Estimated by a model fitted to DFT

AlAs, interstitial Ga diffusion, charge state +3 by surrogate r2SCAN meta-GGA -> migration barrier 1.22 eV
SiO2 (P3221), P migration by the vacancy mechanism, α-quartz, on O's site, paired with a vacancy of O, charge +1 by ML-estimated HSE06 hybrid DFT -> migration barrier 4.03 eV
HfO2 (P21/c, #14), V_Hf-mediated Cd_Hf diffusion, monoclinic, charge state -6 by ML-HSE06 hybrid DFT -> migration barrier 2.36 eV
ZrSiO4 (I41/amd), Pt migration by the interstitial mechanism, zircon-type, charge +1 by estimated r2SCAN meta-GGA -> migration barrier 0.69 eV
GaSb (F-43m), C migration by the interstitial mechanism, zinc-blende, charge +2 by ML-estimated HSE06 hybrid DFT -> migration barrier 0.84 eV
Si, V_Si-mediated H_Si diffusion, charge state -2 by ML-estimated HSE06 hybrid DFT -> migration barrier 2.01 eV
GeO2 (P3121, #152), V_O-mediated I_O diffusion, α-quartz, charge state +3 by estimated r2SCAN meta-GGA -> migration barrier 2.88 eV
TiO2 (P42/mnm, #136), V_Ti-mediated Zn_Ti diffusion, rutile, charge state -4 by estimated HSE06 hybrid DFT -> migration barrier 1.77 eV
GaAs, interstitial vanadium diffusion, charge state +3 by ML-estimated HSE06 hybrid DFT -> migration barrier 1.34 eV
BAs (F-43m), Zr migration by the interstitial mechanism, zinc-blende, charge +4 by surrogate HSE06 hybrid DFT -> migration barrier 2.6 eV
InP, interstitial Pd diffusion, charge state +2 by ML-predicted r2SCAN meta-GGA -> migration barrier 0.78 eV
Y2O3 (Ia-3, #206), interstitial N diffusion, bixbyite, charge state +3 by ML-predicted r2SCAN meta-GGA -> migration barrier 0.9 eV
AlN, V_N-mediated C_N diffusion, charge state -2 by ML-r2SCAN meta-GGA -> migration barrier 4.75 eV
SnO2 (P42/mnm, #136), interstitial Hf diffusion, rutile, charge state +2 by ML-HSE06 hybrid DFT -> migration barrier 2 eV
Al2O3 (C2/m), I migration by the interstitial mechanism, θ-phase, charge +1 by ML-estimated r2SCAN meta-GGA -> migration barrier 0.38 eV
TiC (Fm-3m, #225), V_Ti-mediated Y_Ti diffusion, rock-salt by ML-predicted r2SCAN meta-GGA -> migration barrier 5.01 eV
TiSi2 (Fddd, #70), V_Si-mediated Y_Si diffusion, C54 by ML-r2SCAN meta-GGA -> migration barrier 1.94 eV
In2O3 (Ia-3, #206), interstitial Pd diffusion, bixbyite, charge state +1 by ML-r2SCAN meta-GGA -> migration barrier 0.62 eV
GaN (P63mc), Sr migration by the vacancy mechanism, wurtzite, on Ga's site, paired with a vacancy of Ga, charge -4 by estimated r2SCAN meta-GGA -> migration barrier 2.58 eV
YOF (R-3m, #166), V_Y-mediated W_Y diffusion, rhombohedral, charge state -2 by ML-estimated r2SCAN meta-GGA -> migration barrier 3.39 eV
SiC (P63mc, #186), interstitial Cu diffusion, 4H, charge state 0 by surrogate r2SCAN meta-GGA -> migration barrier 1.14 eV
ZrO2 (P42/nmc, #137), interstitial As diffusion, tetragonal, charge state +5 by ML-estimated r2SCAN meta-GGA -> migration barrier 2.7 eV
CdTe, interstitial Cr diffusion, charge state +3 by ML-predicted HSE06 hybrid DFT -> migration barrier 1.01 eV
ZnTe, interstitial In diffusion, charge state +1 by ML-predicted r2SCAN meta-GGA -> migration barrier 1.02 eV